Surrogate-model predictions for known or invented materials:

At the ML-DFT (r2SCAN) level, PtSnSb in Pbca shows a zero point energy of 24 meV/atom.

According to ML-r²SCAN+rVV10, InHg2PbSe4 in R-3 has a zero point energy of 17 meV/atom.

According to ML-r²SCAN+rVV10, RbTbGa7Se12 in R-3m has a zero point energy of 27 meV/atom.

According to ML-r²SCAN+U, Sn2FeWO6 in P1 has a zero point energy of 57 meV/atom.

At the ML-r²SCAN+rVV10 level, Ag2MgSiTe4 in I-42m shows a zero point energy of 26 meV/atom.

According to ML-r²SCAN+U, Ca2CuZrO6 in P2_1/c has a zero point energy of 60 meV/atom.

At the ML-DFT (r2SCAN) level, Fe6ScO8 in Fm-3m shows a zero point energy of 58 meV/atom.

At the ML-DFT (r2SCAN) level, Pu3FeIr3Pd4 in Cmcm shows a zero point energy of 21 meV/atom.

According to ML-DFT (r2SCAN), LaRe3 in P6_3/mmc has a zero point energy of 23 meV/atom.

According to ML-DFT (r2SCAN), Cr3Ge in Pm-3m has a zero point energy of 37 meV/atom.

At the ML-r²SCAN+rVV10 level, Ca3OTe2 in Pnma shows a zero point energy of 33 meV/atom.

At the ML-r²SCAN+U level, Pr2TiZnNi2O8 in P-1 shows a zero point energy of 60 meV/atom.

According to ML-DFT (r2SCAN), Y8MnCu6S16 in Cc has a zero point energy of 35 meV/atom.

According to ML-r²SCAN+U, Mg2NiZrO6 in P2_1/c has a zero point energy of 72 meV/atom.

According to ML-DFT (r2SCAN), Rb4KLiGa2F12 in R-3m has a zero point energy of 42 meV/atom.

At the ML-r²SCAN+rVV10 level, K2PtSe2 in Immm shows a zero point energy of 24 meV/atom.

At the ML-DFT (r2SCAN) level, BiSbSe in P2_13 shows a zero point energy of 18 meV/atom.

At the ML-r²SCAN+rVV10 level, Ba2SrAl2P4 in C2/m shows a zero point energy of 37 meV/atom.

At the ML-DFT (r2SCAN) level, Mg3Lu4O9 in R3 shows a zero point energy of 62 meV/atom.

According to ML-r²SCAN+rVV10, SnCaTe2 in R-3m has a zero point energy of 19 meV/atom.

According to ML-r²SCAN+U, CeVSbO6 in P-31c has a zero point energy of 65 meV/atom.

At the ML-r²SCAN+U level, YMnP5O15 in Cm shows a zero point energy of 97 meV/atom.

At the ML-DFT (r2SCAN) level, Sc2Mo2O7 in Fd-3m shows a zero point energy of 66 meV/atom.

According to ML-DFT (r2SCAN), Na2CdO2 in P2_1/c has a zero point energy of 45 meV/atom.

At the ML-r²SCAN+rVV10 level, Cs2HfBrCl5 in I4mm shows a zero point energy of 24 meV/atom.

At the ML-DFT (r2SCAN) level, NaMgBr3 in R-3m shows a zero point energy of 24 meV/atom.

According to ML-DFT (r2SCAN), Al5O6(AsO4) in Pc has a zero point energy of 90 meV/atom.

According to ML-r²SCAN+rVV10, LiIn4AlSe8 in P-42m has a zero point energy of 30 meV/atom.

At the ML-DFT (r2SCAN) level, Na3BeF5 in P-43m shows a zero point energy of 57 meV/atom.

At the ML-DFT (r2SCAN) level, Ta2Te5 in P3_221 shows a zero point energy of 23 meV/atom.

At the ML-DFT (r2SCAN) level, TlAgCd2Se4 in I-42m shows a zero point energy of 21 meV/atom.

At the ML-r²SCAN+U level, LiNiAlF6 in P4/ncc shows a zero point energy of 64 meV/atom.